These notes report only estimates from a machine-learned model of what the named methods would give, not calculations or measurements. Some random noise has been added.

As for a ruthenium atom occupying a germanium lattice site neighboring a barium atom occupying a silicon lattice site in zinc-blende Si0.5Ge0.5 (chemically ordered alloy), the complex binding energy (isolated defects minus complex) for neutral defects with ML-estimated HSE06 comes out at about 1.99 eV.
In this work, the interface segregation energy for an interface between VN and Si(110) containing interstitial zirconium (remark: an idealized interface) at the ML-estimated r²SCAN level is about -2.2 eV.
Result for the interface between Rh(001) and HfO2(100) (polar orthorhombic hafnia structure) containing chromium impurities at 3.0e14 cm⁻² (remark: this method failed a lab check: a work of adhesion's change between two substrates), ML-estimated r2SCAN+rVV10 level, work of adhesion (energy per area to part the interface into relaxed surfaces, leaving the impurity where the energy is lower): about 2.0 J/m².
Going by ML-estimated r²SCAN, the energy of segregation (dopant at the optimal interface site minus dopant in the semiconductor) for a single manganese interstitial at the buried interface of Rh-covered Ge(100) (remark: an idealized interface) should be about -3.3 eV.
For a system consisting of one indium atom in place of a host Si atom at the interface of Sc3Si5 on Si(100) (remark: an idealized interface), the ML-estimated r²SCAN segregation energy is -1.4 eV.
The ML-estimated HSE06 prediction for the binding energy (neutral pair relative to its separate neutral parts, positive if bound) of the 1NN complex of one lithium atom in place of a host Te atom with the zinc adatom in monolayer MoTe2 is 1.8 eV.
With exchange and correlation described by ML-estimated r²SCAN, the relaxed interfacial work of separation for the Mo(110)/Sr-terminated SrZrO3(101) (orthorhombic perovskite type) interface with sulfur at 2/3 monolayer coverage (remark: not checked against measurements) is 0.40 J/m².
In ML-estimated r²SCAN, the dopant segregation energy associated with a single tin atom replacing Si at the interface of Zr3In on Si(100) (remark: an idealized interface) is -0.61 eV.
Estimated interfacial segregation energy for the sulfur interstitial at an interface site in the YRh2/Si(100) stack (remark: an idealized interface) (ML-estimated r²SCAN): -1.5 eV.
With the ML-estimated r²SCAN functional, the interfacial dopant segregation energy for antimony substituting for Si located at the Si(100)/BaGe (relaxed from COD 2311050) boundary (remark: an idealized interface) works out to -1.34 eV.
Using ML-estimated r²SCAN, we find that the segregation energy per atom (most stable interface position minus a position inside the semiconductor) for a-Dy0.9Si0.1O1.55 on SiGe(100) with the F_i defect at the interface (remark: an idealized interface; a learned potential made the glass) is -3.50 eV.
For a defect pair of Zn at a substitutional site and an interstitial Li atom in diamond-cubic Ge (Fd-3m), the E_bind (neutral pair from neutral constituents, energy cost of separating the pair) at the ML-estimated HSE06 level of theory is 1.3 eV.
